Estimates for ideal, clean interfaces

1. Pm-3m FeCo(110) on C2/c Cu6Sn5(100): estimated r2SCAN+rVV10 work of separation 2.85 J/m²
2. P4/nmm ZrS(001) on Pm-3m YbIn(100): estimated r2SCAN+rVV10 work of separation 1.42 J/m²
3. hexagonal WC(10-10)/trigonal GeO2(10-11): estimated r2SCAN+rVV10 (remark: this method failed a lab check: work of separation) work of separation 1.78 J/m²
4. B2 NdHg(110)/hexagonal Mg(10-10): estimated r2SCAN+rVV10 work of separation 1.56 J/m²
5. hexagonal Hf(10-10)/hexagonal YB2(10-10): estimated r2SCAN+rVV10 work of separation 5.29 J/m²
6. cubic HoTl(111)/orthorhombic SiS2(100): estimated r2SCAN+rVV10 (remark: this method failed a lab check: work of separation) work of separation 1.84 J/m²
7. Pm-3m ZrRu(100) on Pnma SnSe(100): estimated r2SCAN+rVV10 (remark: this method failed a lab check: work of separation) work of separation 2.61 J/m²
8. Tl(0001) bonded to NbB(010) (CrB type): estimated r2SCAN+rVV10 (remark: this method has passed no lab check, and failed one on pairs that react) work of separation 2.26 J/m²
9. sulvanite-type Cu3VSe4(100)/rhombohedral NaInS2(10-14): estimated r2SCAN+rVV10 work of separation 0.79 J/m²
10. hexagonal TaSi2(10-11)/cubic Cu3Au(100): estimated r2SCAN+rVV10 work of separation 3.41 J/m²
11. cubic NiAl(110)/H-phase Ti2AlN(0001): estimated r2SCAN+rVV10 work of separation 4.4 J/m²
12. cubic HgF2(110)/cubic K2Pt(110): estimated r2SCAN+rVV10 work of separation 1.78 J/m²
13. hexagonal Pr(0001)/rutile-type IrO2(110): estimated r2SCAN+rVV10 work of separation 5.1 J/m²
14. cubic MgAg(110)/hexagonal close-packed Lu(10-11): estimated r2SCAN+rVV10 work of separation 2.22 J/m²
15. FeB-type TiB(101)/CrB-type TaB(010): estimated r2SCAN+rVV10 work of separation 5.2 J/m²
16. Fm-3m Cs2SnCl6(110) on Pbcn Rh2O3(010): estimated r2SCAN+rVV10 work of separation 0.57 J/m²